Compound; Space group; Case; Functional; Remark; Result
Dy2LuTaO7; Imma; -; ML-r²SCAN; -; incompressibility 182 GPa
cubic Cr3SbC; Pm-3n, cubic; -; ML-r²SCAN; -; modulus of rigidity (G) 79 GPa
orthorhombic WZrMn2O8; Cmmm, orthorhombic; -; ML-r2SCAN+U and HSE06; -; static k value 30.7
Pm-3m ScPt3(100) on R-3m RbLuS2(0001); -; -; ML-r2SCAN+rVV10; this method failed a lab check; work of interfacial separation 0.49 J m-2
AlTaO4(010)/MgSb2O6(101); -; -; ML-r2SCAN+rVV10; this method failed a lab check; work of interfacial separation 1.50 J m-2
Hf6Ru5Rh; Immm; -; ML-r²SCAN; -; incompressibility 211 GPa
non-crystalline Se73As14Ge13; -; -; ML-HSE; a learned potential made the glass; predicted gap without tail states 2.32 eV
CoPd3Ni2; Imma; (011) surface; ML-r²SCAN; -; work function 4.62 eV
monoclinic Hg6Y3Li2Na5S14; C2/m, monoclinic; -; ML-r2SCAN+rVV10; -; incompressibility 37.3 GPa
Gd2BiO2(101)/CdTe(110); -; -; ML-r2SCAN+rVV10; this method failed a lab check; work of interfacial separation 0.66 J m-2
monoclinic LaBS3O12; C2/c, monoclinic; -; ML-r²SCAN; -; E_form -1.98 eV atom⁻¹
orthorhombic SnAu2BaS4; C2221, orthorhombic; K substitutional on Ba (KBa); ML-HSE; further charges may be stable; acceptor level (0/-1) above E_v 0.00 eV